Machine-learning estimates (not simulated directly)

| crystal | space group | theory | c-axis electron effective mass [m0] |
|---|---|---|---|
| LiSrPS4 | I41/acd | ML-r2SCAN | 1.1 |
| Rh$_3$BiNd$_2$S$_9$ | P2$_1$/c | ML-r2SCAN | 1.0 |
| Rb2Ag2ZrTe4 | C222 | ML-r2SCAN+rVV10 | 0.6 |
| Cu$_2$AgI$_2$Cl | P$\bar{1}$ | ML-r2SCAN+rVV10 | 0.3 |
| ScZn$_2$AgSe$_4$ | I$\bar{4}$2m | ML-r2SCAN | 0.3 |
| Sr$_5$Rb$_2$Cs$_3$Sb$_5$ | Cm | ML-r2SCAN+rVV10 | 0.4 |
| TlTeO2(NO3) | Pbcn | ML-r2SCAN | 1.2 |
| TiLi$_4$Se$_4$ | Cmcm | ML-r2SCAN | 2.0 |
| Ru$_3$TlCs$_{11}$I$_6$Cl$_{18}$ | Cmc2$_1$ | ML-r2SCAN+rVV10 | 14 |
| C$_4$H$_{12}$Cl$_4$CaLi | Pma2 | ML-r2SCAN+rVV10 | 1.1 |
| Eu$_2$SiS$_4$ | P2$_1$/m | ML-r2SCAN+rVV10 | 0.7 |
| CaGeI4 | C2/m | ML-r2SCAN+rVV10 | 0.9 |
| Tl$_2$SI$_4$ | Pnma | ML-r2SCAN | 0.8 |
| Cs$_2$HBr | R$\bar{3}$m | ML-r2SCAN+rVV10 | 0.6 |
| Cu$_3$SrO$_6$H$_6$Cl$_2$ | Cmmm | ML-r2SCAN | 10 |
| K$_2$RbCs$_3$As$_2$ | P3m1 | ML-r2SCAN+rVV10 | 0.20 |
| C$_3$PbO$_4$ | C2/m | ML-r2SCAN | 2.0 |
| AgSrAsS$_4$ | Cmcm | ML-r2SCAN | 0.6 |
| Rb5OBr2Cl | Immm | ML-r2SCAN+rVV10 | 0.4 |
| YSeI | Pmmn | ML-r2SCAN+rVV10 | 1.8 |
| Tl$_4$LiBr$_2$Cl$_3$ | P$\bar{1}$ | ML-r2SCAN+rVV10 | 0.5 |
| trigonal RbNaZn$_2$Sb$_2$ | P$\bar{3}$m1 | ML-r2SCAN+rVV10 | 1.0 |
| Ga$_5$AgS$_8$ | P$\bar{4}$2m | ML-r2SCAN+rVV10 | 0.3 |
| Rb$_2$Al$_2$O$_7$H$_6$ | Aea2 | ML-r2SCAN | 0.5 |
| CuLi$_2$RbO$_2$ | I4/mmm | ML-r2SCAN | 1.0 |
| CsN$_3$H$_8$ | C222$_1$ | ML-r2SCAN+rVV10 | 0.5 |
| Ca2Fe4C2O11 | C2/c | ML-r2SCAN+U | 6 |
| CuBaH$_3$ | Cmc2$_1$ | ML-r2SCAN | 0.7 |
| PdAg$_2$SrF$_6$ | Pm | ML-r2SCAN | 8 |
| CuSiS$_2$ | Pnma | ML-r2SCAN+rVV10 | 1.5 |
| NbInBa$_2$O$_6$ | C2/m | ML-r2SCAN | 1.6 |
| C$_{16}$H$_{14}$CoN$_8$ | P2$_1$/c | ML-r2SCAN+rVV10 | 10 |